amorphous HfAlSiLaOxNy (Hf:Al:Si:La = 46:38:9:7, O:N = 95:5) / ML-r2SCAN+rVV10 (remark: a learned potential made the glass) / formation energy E_f -3.37 eV per atom
Fe₀.₅₉Zr₀.₀₇B₀.₃₄ glass / ML-DFT-r2SCAN (remark: a learned potential made the glass) / formation energy E_f -0.08 eV per atom
amorphous Nb₀.₂₈Ge₀.₄₅Se₀.₂₂S₀.₀₅ / ML-r2SCAN+rVV10 (remark: a learned potential made the glass) / formation energy E_f -0.23 eV per atom
amorphous Si-H-N (24 at.% H and 6 at.% N, balance Si, 2.060 g/cc) / ML-r2SCAN+rVV10 (remark: a learned potential made the glass) / formation energy E_f 0.11 eV per atom
amorphous Ge64Nb19Bi10Ti7 oxide / ML-r2SCAN+rVV10 (remark: a learned potential made the glass) / formation energy E_f -2.03 eV per atom
amorphous Sb83H13C4 at 2.381 g/cm³ / ML-r2SCAN+rVV10 (remark: a learned potential made the glass) / formation energy E_f 0.27 eV per atom
amorphous Hf96B4 oxide / ML-r2SCAN+rVV10 (remark: a learned potential made the glass) / formation energy E_f -3.69 eV per atom
Hf₀.₆₂Nb₀.₃₈ glass / ML-DFT-r2SCAN (remark: a learned potential made the glass) / formation energy E_f 0.13 eV per atom
amorphous Ga₀.₁Sn₀.₀₇Te₀.₅₁S₀.₃₂ / ML-r2SCAN+rVV10 (remark: a learned potential made the glass) / formation energy E_f -0.16 eV per atom
amorphous Sn₀.₅₆Hf₀.₄₄O₂ / ML-r2SCAN+rVV10 (remark: a learned potential made the glass) / formation energy E_f -2.59 eV per atom
amorphous SiLaCaOxNy (Si:La:Ca = 80:12:8, O:N = 62:38) / ML-r2SCAN+rVV10 (remark: a learned potential made the glass) / formation energy E_f -2.33 eV per atom
amorphous Al₀.₁₉Te₀.₈₁ / ML-r2SCAN+rVV10 (remark: a learned potential made the glass) / formation energy E_f -0.11 eV per atom
Fe₀.₆Ta₀.₃₆Co₀.₀₄ glass / ML-DFT-r2SCAN (remark: a learned potential made the glass) / formation energy E_f 0.13 eV per atom
amorphous Ti₀.₅₅Nb₀.₄₅O₂.₂₂₅ / ML-r2SCAN+rVV10 (remark: a learned potential made the glass) / formation energy E_f -3.08 eV per atom
amorphous Ge₀.₀₆B₀.₂₂Te₀.₅Se₀.₂₂ / ML-r2SCAN+rVV10 (remark: a learned potential made the glass) / formation energy E_f -0.06 eV per atom
amorphous Ga₀.₃₅Si₀.₁₂Se₀.₅₃ / ML-r2SCAN+rVV10 (remark: a learned potential made the glass) / formation energy E_f -0.49 eV per atom
amorphous P₀.₈₆Ga₀.₁₁Hf₀.₀₃O₂.₃₇₅ / ML-r2SCAN+rVV10 (remark: a learned potential made the glass) / formation energy E_f -2.30 eV per atom
amorphous In₀.₂₁Ge₀.₁₃Si₀.₃₄Te₀.₃₂ / ML-r2SCAN+rVV10 (remark: a learned potential made the glass) / formation energy E_f 0.00 eV per atom
amorphous La₀.₆₆P₀.₃₄O₁.₈₄ / ML-r2SCAN+rVV10 (remark: a learned potential made the glass) / formation energy E_f -3.40 eV per atom
amorphous Se74B26 oxynitride with 38% N / ML-r2SCAN+rVV10 (remark: a learned potential made the glass) / formation energy E_f -0.91 eV per atom
amorphous SiAlBOxNy (Si:Al:B = 61:21:18, O:N = 41:59) / ML-r2SCAN+rVV10 (remark: a learned potential made the glass) / formation energy E_f -1.76 eV per atom
amorphous Ta80Ga20 oxide / ML-r2SCAN+rVV10 (remark: a learned potential made the glass) / formation energy E_f -2.86 eV per atom
amorphous TiOxNy (O:N = 85:15) / ML-r2SCAN+rVV10 (remark: a learned potential made the glass) / formation energy E_f -2.99 eV per atom
amorphous Hf43S16Zr34Se7 / ML-r2SCAN+rVV10 (remark: a learned potential made the glass) / formation energy E_f -0.69 eV per atom
amorphous Sr₀.₅₂Zr₀.₃₁Hf₀.₁₇O₁.₄₈ / ML-r2SCAN+rVV10 (remark: a learned potential made the glass) / formation energy E_f -3.47 eV per atom
amorphous Sb6S46Ti48 / ML-r2SCAN+rVV10 (remark: a learned potential made the glass) / formation energy E_f -1.13 eV per atom
amorphous In₀.₂₃Ge₀.₁₃Te₀.₆₄ / ML-r2SCAN+rVV10 (remark: a learned potential made the glass) / formation energy E_f -0.14 eV per atom
amorphous GaBInOxNy (Ga:B:In = 59:22:19, O:N = 81:19) / ML-r2SCAN+rVV10 (remark: a learned potential made the glass) / formation energy E_f -1.78 eV per atom
amorphous K₀.₃₉Si₀.₃₆Na₀.₁₃Nb₀.₁₂O₁.₂₈ / ML-r2SCAN+rVV10 (remark: a learned potential made the glass) / formation energy E_f -2.68 eV per atom
amorphous SiCaPOxNy (Si:Ca:P = 45:36:19, O:N = 90:10) / ML-r2SCAN+rVV10 (remark: a learned potential made the glass) / formation energy E_f -2.87 eV per atom
amorphous W₀.₆₂Zn₀.₂₈Ge₀.₁O₂.₃₄ / ML-r2SCAN+rVV10 (remark: a learned potential made the glass) / formation energy E_f -2.11 eV per atom
amorphous Sr₀.₉₆Zr₀.₀₄O₁.₀₄ / ML-r2SCAN+rVV10 (remark: a learned potential made the glass) / formation energy E_f -2.89 eV per atom